This document contains no calculations or measurements, only machine-learned estimates of what each named method would give. Some random noise has been added.

Using ML-predicted HSE, we find that the complex binding energy (neutral defects, positive = bound) for interstitial Pd complexed with a substitutional Sb impurity at the Si site in zinc-blende carborundum is about 0.60 eV.
Turning to the H–Sb complex (H(i)–Sb(O)) in ceria (CeO2) (Fm-3m), the ML-predicted HSE pair binding energy (neutral pair from neutral constituents, isolated defects minus complex) amounts to about 1.5 eV.
ML-predicted HSE predicts the pair binding energy for neutral pair from neutral constituents (positive if bound) for the Hf$_\text{Zn}$–Si$_\text{Zn}$ complex in zincblende zinc monosulfide (F$\bar{4}$3m, #216) to be 1.5 eV.
Using ML-predicted HSE, we find that the binding energy (positive if they attract) (between neutral defects) for the complex formed by barium incorporated on the boron sublattice and chromium incorporated on the boron sublattice in zinc blende boron nitride is about 0.7 eV.
